Estimates, from a fitted model

For each compound: ML-estimated bulk modulus [gigapascals]; ML-estimated room-temperature thermal conductivity [W m⁻¹ K⁻¹]; ML-estimated melting point [K]; ML-estimated enthalpy of formation [eV/atom]
Cu$_{0.8}$Ni$_{0.2}$Te: 44 13 949 -0.15
Cs$_2$V$_2$H$_2$S$_7$: 14 0.9 727 -0.89
Mg12Ir: 46 37 948 -0.11
ZrBr$_{2.7265}$Cl$_{0.1435}$: 17 0.9 861 -1.65
Mg$_4$SiN$_4$: 140 6.0 1878 -1.15
PrNi$_2$P: 120 13 1560 -0.93
GaNiIrO: 220 13 1487 -0.85
Eu2MnPS6: 47 1.5 1328 -1.42
ZnInGaS$_4$: 47 3.2 1380 -0.90
CuGa2S4: 60 3.1 1234 -0.78
TbZr5Al2: 90 8.0 1622 -0.35
Br2O5: 17 2.2 378 0.03
Sr$_2$MnO$_2$Cu$_2$Se$_2$: 68 1.9 1498 -1.73
Co(InSe$_2$)$_2$: 37 2.2 1234 -0.56
Ba$_2$CaCu$_2$Bi$_2$O$_8$: 65 1.6 1438 -1.94
Ba$_{0.4}$Sr$_{0.6}$PdO$_3$: 110 2.8 1509 -1.68